Estimates, from a fitted model

Columns: ML-estimated average volume per atom [Å³ per atom]; ML-estimated bulk modulus [GPa]
LiH<sub>4</sub>C<sub>4</sub>NO<sub>5</sub> (#14) 9.7 19
FNiO<sub>4</sub>RbS 14.0 46
In<sub>6</sub>Ir<sub>3</sub>Pd 19.1 140
Mg<sub>5</sub>Si<sub>2</sub>N<sub>6</sub> 11.3 150
FeRh<sub>2</sub>Se<sub>4</sub> 18.3 80
RbHo<sub>2</sub>Ag<sub>3</sub>Se<sub>5</sub> 25 48
Nb2Ni12S7 13.2 140
LaNiSm<sub>5</sub>O<sub>10</sub> (#14) 13.8 150
Nb<sub>5</sub>As<sub>4</sub>O<sub>4</sub> 14.8 170
Eu<sub>7</sub>MoBr<sub>9</sub>O<sub>5</sub> 25 37
EuSi 25 54
CeTa2IN5O16 15.1 28
CsIn<sub>2</sub>SiBS<sub>7</sub> 24 28
H4I2C8OF4 14.6 8
Mo<sub>3</sub>H<sub>9</sub>I<sub>3</sub>Br<sub>4</sub>O<sub>4</sub> 19.0 14
H<sub>6</sub>RhC<sub>6</sub>S<sub>2</sub>I<sub>2</sub>Cl 16.7 10